Approximate values from a learned model for real and hypothetical materials:

| compound | method | remark | result |
|---|---|---|---|
| interface between PtPb₄ and ZnO (0001) | ML-r2SCAN with HSE06 band edges | this method failed a lab check | electron Schottky barrier -0.4 eV |
| TaTc/a-SiO₂ gate stack | ML-DFT (r2SCAN) | a learned potential made the glass | unrelaxed work of separation 2.0 J m-2 |